A fitted model's guesses for real and hypothetical materials (not calculations):

| crystal | symmetry | case | theory | remark | result |
|---|---|---|---|---|---|
| a-La16.9Hf13.2Ba11.1O50.5N8.2 | - | - | ML-r²SCAN+rVV10 | a learned potential made the glass | Young's modulus 71 GPa |
| C18H20N4O8 | P-1 | S on N's site | ML-hybrid DFT (HSE06) | further charges may be stable | donor level (0/+) above E_v 1.77 eV |
| ScIn3Ag2Te2S5 | Cc | F on Te's site | ML-r²SCAN+rVV10 with HSE06 band edges | further charges may be stable | donor level (0/+) above E_v 1.25 eV |
| CrSi23O48 | P1 | - | ML-DFT (r2SCAN) | - | bulk modulus B 34.2 GPa |
| In28Ga3AsS48 | P-1 | - | ML-DFT (r2SCAN) | - | predicted bandgap energy 1.12 eV |
| C6H6N2O2S | P2_1/c | Ti substituting for N, at the defect's most favorable μ limit | ML-r²SCAN with HSE06 band edges | further charges may be stable | defect formation energy at mid-gap 4.46 eV |
| Ca2NiPdO5 | Pc | - | ML-r²SCAN+U | - | CBM effective mass 1.63 m_0 |
| Sr9Sc2Sn5Pt9 | P2/m | - | ML-DFT (r2SCAN) | - | plasma frequency ω_p 2.37 eV |
| (XeF2)(IF5) | I4/m | F vacancy | ML-hybrid DFT (HSE06) | further charges may be stable | donor level (0/+) above E_v 2.33 eV |
| Sr0.5Ca0.5SnO3/AgTaO3 interface, (001) orientation, at the in-plane lattice constant of Ba0.5Pb0.5Hf0.25Sn0.75O3 | - | - | an ML model of a dielectric-dependent hybrid + spin-orbit coupling | this method failed a lab check | barrier height for holes going from Sr0.5Ca0.5SnO3 to AgTaO3 -1.09 eV |
| SrRu2Pt2Ni4(310) surface | P-4 | - | ML-DFT (r2SCAN) | - | surface energy 1.74 J/m^2 |
| FeCoNi4 | P4/mmm | - | ML-DFT (r2SCAN) | - | formation enthalpy -0.06 eV/atom |